Estimated by a model fitted to DFT

Formula & Theory & Remark & Interfacial work of separation [J/m^2] \\
\hline
HoTl (100)/ErAuSn (110) & estimated r2SCAN+rVV10 & this method failed a lab check: work of separation & 2.46 \\
Al (111)/CuInS$_2$ (103) & estimated r2SCAN+rVV10 & this method failed a lab check: work of separation & 1.25 \\
Hf$_2$Si (001)/Ba$_3$P$_{14}$ (010) & estimated r2SCAN+rVV10 & this method failed a lab check: work of separation & 2.86 \\
SrAg$_5$ (10$\bar{1}$0)/CaGa$_4$O$_7$ (100) & estimated r2SCAN+rVV10 & this method failed a lab check: work of separation & 2.16 \\
MgO (001)–Ce (001) interface & estimated r2SCAN+rVV10 & this method failed a lab check: a work of adhesion's change between two substrates & 0.77 \\
NdCd (110)/monoclinic MoO$_2$ (10$\bar{1}$) & estimated r2SCAN+rVV10 & - & 2.53 \\
SrTl (110)/Ag (111) & estimated r2SCAN+rVV10 & - & 1.64 \\
TiSe (10$\bar{1}$0)/LiGa (110) & estimated r2SCAN+rVV10 & - & 0.88 \\
SnS (100)/Ag$_2$BaGeS$_4$ (100) & estimated r2SCAN+rVV10 & - & 0.29 \\
Ti$_3$Al (0001)/RuP$_2$ (010) & estimated r2SCAN+rVV10 & this method failed a lab check: work of separation & 4.52 \\
MoN (11$\bar{2}$0)/tetragonal YSi$_2$ (103) & estimated r2SCAN+rVV10 & - & 2.53 \\
Hf (0001)/MgSiAs$_2$ (110) & estimated r2SCAN+rVV10 & this method failed a lab check: work of separation & 2.64 \\
YB$_4$ (001)/Mo$_3$Ga (110) & estimated r2SCAN+rVV10 & - & 4.73 \\
FeNi$_3$ (110)/Rh$_2$S$_3$ (010) & estimated r2SCAN+rVV10 & this method failed a lab check: work of separation & 2.92 \\
SnF$_4$ (001)/CuGaO$_2$ (01$\bar{1}$2) & estimated r2SCAN+rVV10 & - & 0.47 \\
Ti$_3$Al (0001)/NiSb (0001) & estimated r2SCAN+rVV10 & - & 4.09 \\
MgWO$_4$ ($\bar{1}$11)–Ag (111) interface & estimated r2SCAN+rVV10 & this method failed a lab check: a work of adhesion's change between two substrates & 0.52 \\
CoPt (001)/YSi (001) & estimated r2SCAN+rVV10 & - & 3.51 \\
P4/mmm FePt(001) on Pnma CaSnO3(010) & estimated r2SCAN+rVV10 & this method failed a lab check: work of separation & 2.52 \\
TaN (10$\bar{1}$1) (P$\bar{6}$m2)/TiN (100) & estimated r2SCAN+rVV10 & - & 2.79 \\
Zr$_5$Te$_4$ (110)/K (110) & estimated r2SCAN+rVV10 & - & 0.51 \\
LaOF (100)/ZrOS (110) & estimated r2SCAN+rVV10 & - & 2 \\
Mg (0001)/Pr (0001) & estimated r2SCAN+rVV10 & - & 1.55 \\
Au (110)/Ba$_2$ZnSb$_2$ (010) & estimated r2SCAN+rVV10 & this method failed a lab check: work of separation & 1.52 \\
PtSi (011)/LaOF (001) & estimated r2SCAN+rVV10 & this method failed a lab check: work of separation & 0.98 \\
Cr$_5$B$_3$ (101)/Hf (10$\bar{1}$0) & estimated r2SCAN+rVV10 & - & 5.69 \\
I4/mcm Ta5Si3(101) on I4/mcm Nb5Si3(110) & estimated r2SCAN+rVV10 & - & 4.42 \\
P-31c Ti3O(10-11) on F-43m ZnTe(110) & estimated r2SCAN+rVV10 & this method failed a lab check: work of separation & 2.05 \\
I4/mmm TiAl3(001) on Fm-3m YB12(100) & estimated r2SCAN+rVV10 & - & 4.68 \\
PtSe$_2$ (0001)/YbIn (100) & estimated r2SCAN+rVV10 & - & 1.72 \\
Fm-3m Pd(111) on Fd-3m Bi2Ru2O7(110) & estimated r2SCAN+rVV10 & - & 2.05 \\
Ru$_2$Si (010)/TlCl (110) & estimated r2SCAN+rVV10 & this method failed a lab check: work of separation & 1.01 \\